ML-HSE06 hybrid DFT gives Ag3TiTaGe3O12 (space group Cc) (remark: without LO-TO splitting) a highest Γ-point phonon frequency of 948 cm⁻¹.

ML-r2SCAN meta-GGA predicts that MgTiF6 (space group R-3) (remark: without LO-TO splitting) has a highest Γ-point phonon frequency of 657 cm⁻¹.

ML-r2SCAN meta-GGA gives Zr5Sn3P (space group P63/mcm) (remark: without LO-TO splitting) a highest Γ-point phonon frequency of 369 cm⁻¹.

ML-r2SCAN meta-GGA gives Cr2CuAs2 (space group P-6m2, #187) (remark: without LO-TO splitting) a highest Γ-point phonon frequency of 268 cm⁻¹.

ML-r2SCAN meta-GGA predicts that MgSc4Al6O16 (space group C2/m, #12) (remark: without LO-TO splitting) has a highest Γ-point phonon frequency of 862 cm⁻¹.

ML-r2SCAN meta-GGA gives ZnFe2SiO6 (space group C2/c, #15) (remark: without LO-TO splitting) a highest Γ-point phonon frequency of 975 cm⁻¹.

ML-r2SCAN+U predicts that RbSb(SO4)2 (space group R-3, #148) (remark: without LO-TO splitting) has a highest Γ-point phonon frequency of 1225 cm⁻¹.

ML-r2SCAN+rVV10 predicts that Rb2SiSe3 (space group C2/m, #12) (remark: without LO-TO splitting) has a highest Γ-point phonon frequency of 483 cm⁻¹.

ML-r2SCAN meta-GGA predicts that ZnHfTa2O8 (space group C2/c, #15) (remark: without LO-TO splitting) has a highest Γ-point phonon frequency of 855 cm⁻¹.

ML-r2SCAN+rVV10 gives Na2Ba4O5 (space group R-3m, #166) (remark: without LO-TO splitting) a highest Γ-point phonon frequency of 439 cm⁻¹.

ML-r2SCAN+rVV10 predicts that AgNiF3 (space group Cm, #8) (remark: without LO-TO splitting) has a highest Γ-point phonon frequency of 481 cm⁻¹.

ML-r2SCAN meta-GGA predicts that Cs5PaS5 (space group C2/m, #12) (remark: without LO-TO splitting) has a highest Γ-point phonon frequency of 306 cm⁻¹.

ML-r2SCAN+rVV10 gives FrErGeS4 (space group P212121, #19) (remark: without LO-TO splitting) a highest Γ-point phonon frequency of 431 cm⁻¹.

ML-r2SCAN meta-GGA predicts that Mg2Ga2PN5 (space group Cm) (remark: without LO-TO splitting) has a highest Γ-point phonon frequency of 913 cm⁻¹.

ML-r2SCAN meta-GGA predicts that Na3TaV4Ni2O16 (space group P1, #1) (remark: without LO-TO splitting) has a highest Γ-point phonon frequency of 975 cm⁻¹.

ML-r2SCAN meta-GGA gives MgBeSn2P4 (space group I-4) (remark: without LO-TO splitting) a highest Γ-point phonon frequency of 497 cm⁻¹.

ML-r2SCAN+rVV10 gives Mg3Al2Ge3P8 (space group P-4, #81) (remark: without LO-TO splitting) a highest Γ-point phonon frequency of 430 cm⁻¹.

ML-r2SCAN meta-GGA gives Ba2Mg2ZnCu3Se2O5 (space group P21/m, #11) (remark: without LO-TO splitting) a highest Γ-point phonon frequency of 604 cm⁻¹.

ML-r2SCAN+rVV10 predicts that PtTe2S6 (space group C2/m, #12) (remark: without LO-TO splitting) has a highest Γ-point phonon frequency of 354 cm⁻¹.

ML-r2SCAN meta-GGA predicts that La3ZnGaS7 (space group P4322, #95) (remark: without LO-TO splitting) has a highest Γ-point phonon frequency of 393 cm⁻¹.

ML-r2SCAN meta-GGA predicts that CaSnS3 (space group Pnma) (remark: without LO-TO splitting) has a highest Γ-point phonon frequency of 349 cm⁻¹.

ML-r2SCAN0 gives BaSrZrSiO6 (space group Cm) (remark: without LO-TO splitting) a highest Γ-point phonon frequency of 919 cm⁻¹.

ML-r2SCAN meta-GGA predicts that CdZn3O4 (space group Pmn21, #31) (remark: without LO-TO splitting) has a highest Γ-point phonon frequency of 542 cm⁻¹.

ML-r2SCAN+U gives Mn3O4 (space group R3, #146) (remark: without LO-TO splitting) a highest Γ-point phonon frequency of 601 cm⁻¹.

ML-r2SCAN meta-GGA predicts that AgCd2InSe4 (space group I-42m, #121) (remark: without LO-TO splitting) has a highest Γ-point phonon frequency of 204 cm⁻¹.

ML-r2SCAN+rVV10 predicts that Ag2ZnGeS4 (space group Pc) (remark: without LO-TO splitting) has a highest Γ-point phonon frequency of 388 cm⁻¹.

ML-r2SCAN+rVV10 predicts that MgSrSn2P4 (space group I-4, #82) (remark: without LO-TO splitting) has a highest Γ-point phonon frequency of 365 cm⁻¹.

ML-r2SCANh predicts that Y2InN3 (space group C2/c, #15) (remark: without LO-TO splitting) has a highest Γ-point phonon frequency of 669 cm⁻¹.

ML-r2SCANh gives Ge2(CN2)F6 (space group P42/mcm, #132) (remark: without LO-TO splitting) a highest Γ-point phonon frequency of 2184 cm⁻¹.

ML-r2SCAN+U predicts that Co2NiB2Sb2O12 (space group C2221, #20) (remark: without LO-TO splitting) has a highest Γ-point phonon frequency of 1119 cm⁻¹.

ML-r2SCAN+rVV10 predicts that Sr4GeAs4 (space group P-43n, #218) (remark: without LO-TO splitting) has a highest Γ-point phonon frequency of 236 cm⁻¹.

ML-r2SCAN+U gives BaCoF5 (space group P212121, #19) (remark: without LO-TO splitting) a highest Γ-point phonon frequency of 599 cm⁻¹.